Si0.57Ta0.32Al0.11O1.83N0.18 glass was studied in ML-r2SCAN meta-GGA (remark: a learned potential made the glass), where its formation energy per atom (ΔEf) equals -2.73 eV/atom.
Si0.89La0.11O1.37N0.39 glass was studied in ML-r2SCAN meta-GGA (remark: a learned potential made the glass), where its formation energy per atom (ΔEf) equals -2.52 eV/atom.
Si0.39La0.35Mg0.16Ti0.1O1.15N0.34 glass was studied in ML-r2SCAN meta-GGA (remark: a learned potential made the glass), where its formation energy per atom (ΔEf) equals -2.80 eV/atom.
Si0.7Ta0.3O1.14N0.67 glass was studied in ML-r2SCAN meta-GGA (remark: a learned potential made the glass), where its formation energy per atom (ΔEf) equals -2.12 eV/atom.
Within ML-r2SCAN+D3, Se50S36Sb7As7 glass (remark: a learned potential made the glass) is found to have a formation energy per atom (ΔEf) of 0.05 eV/atom.
Si0.49Ta0.37Ti0.08Y0.06O1.65N0.34 glass was studied in ML-r2SCAN meta-GGA (remark: a learned potential made the glass), where its formation energy per atom (ΔEf) equals -2.62 eV/atom.
Ta2O5-Al2O3 glass (molar ratio 55:45) was studied in ML-r2SCAN meta-GGA (remark: a learned potential made the glass), where its formation energy per atom (ΔEf) equals -3.00 eV/atom.
Within ML-r2SCAN+D3, amorphous As22S78 (remark: a learned potential made the glass) is found to have a formation energy per atom (ΔEf) of 0.01 eV/atom.